Machine-learning estimates, not calculations

{"compound": "Si2N2O", "space_group": "Cmc21", "system": "nearest-neighbor pair of tellurium substituting for oxygen and a nitrogen atom occupying an oxygen site", "method": "surrogate HSE06", "remark": "shallow levels aren't counted", "ε(+1/0) above the valence band maximum [eV]": 1.94}
{"compound": "antiferrodistortive SrTiO3", "system": "Al on Ti's site next to W on Ti's site", "method": "ML-estimated HSE06", "energy lowering upon pairing, Al_Ti(-1) + W_Ti(+1) → Al_Ti–W_Ti(0) [eV]": -0.01}
{"compound": "BeO", "space_group": "P63mc", "system": "zirconium migration by the interstitial mechanism, wurtzite, charge 0", "method": "estimated HSE06", "kinetic barrier to long-range diffusion [eV]": 1.48}
{"compound": "zinc-blende AlAs", "space_group": "F-43m", "system": "lanthanum in place of one aluminum atom next to a Cu_i interstitial", "method": "surrogate HSE06", "remark": "shallow levels aren't counted", "transition level above valence band (+1/-1) [eV]": 1.93}
{"compound": "wurtzite ZnO", "space_group": "P63mc", "system": "complex of Se at an O site and a Cr atom at an interstitial site", "method": "ML-predicted HSE06", "energy gain upon Se_O(0) + Cr_i(0) → Se_O–Cr_i(0) [eV]": 0.15}
{"compound": "zinc-blende ZnTe", "system": "complex of an As atom occupying a Te site and an extra, interstitial C atom", "method": "ML-HSE06", "binding energy of the complex formed via As_Te(-1) + C_i(0) → As_Te–C_i(-1) [eV]": 0.69}
{"compound": "wurtzite GaN", "system": "Hf_Ga-Ga_i pair", "method": "ML-HSE06", "remark": "shallow levels aren't counted", "thermodynamic charge transition level (+4/+2) from the valence band [eV]": 1.52}
{"compound": "4H-SiC", "system": "Re replacing a C atom paired with S at a C site", "method": "ML-HSE06", "binding energy (positive if they attract) (Re_C(+3) + S_C(+2) → Re_C–S_C(+5)) [eV]": -2.15}
{"compound": "crystalline InGaZnO4, with Ga and Zn ordered in rows", "system": "1NN complex of P occupying one O site with La substituting for In", "method": "ML-predicted HSE06", "binding energy (attraction positive) for La_In(0) + P_O(-1) → La_In–P_O(-1) [eV]": -0.16}
{"compound": "Y3Al5O12", "space_group": "Ia-3d", "system": "migration of interstitial B, garnet, charge -1", "method": "surrogate HSE06", "diffusion barrier [eV]": 1.35}
{"compound": "zinc-blende GaP", "space_group": "F-43m", "system": "one Ca atom in place of a host Ga atom and Mg occupying one Ga site on neighbouring sites", "method": "ML-estimated HSE06", "energy gain upon Ca_Ga(-1) + Mg_Ga(-1) + h⁺ → Ca_Ga–Mg_Ga(-1) [eV]": 0.01}
{"compound": "SiGe, ordered as zinc blende (the real alloy is random)", "system": "B atom occupying a Ge site next to a Pt atom occupying a Si site", "method": "ML-HSE06", "remark": "shallow levels aren't counted", "ε(0/-1) − E_V [eV]": 0.41}
{"compound": "β-Ga2O3", "system": "Ca_Ga substitution next to a copper atom at an interstitial site", "method": "estimated HSE06", "pair binding energy (Ca_Ga(-1) + Cu_i(+1) → Ca_Ga–Cu_i(0)) [eV]": 0.65}
{"compound": "bixbyite In2O3", "system": "calcium substituting for indium next to interstitial carbon", "method": "ML-HSE06", "binding energy (positive if they attract) (Fermi level at the conduction band's bottom) [eV]": 0.96}
{"compound": "diamond", "system": "Sb at a site normally held by C with As substituting for C as its nearest neighbour", "method": "ML-predicted HSE06", "remark": "shallow levels aren't counted", "transition level below conduction band (+2/+1) [eV]": 2.06}
{"compound": "2H-MoS2", "system": "empty S lattice site and substitutional N on the S site on neighbouring sites", "method": "surrogate HSE06", "remark": "shallow levels aren't counted", "transition level above valence band (0/-1) [eV]": 0.62}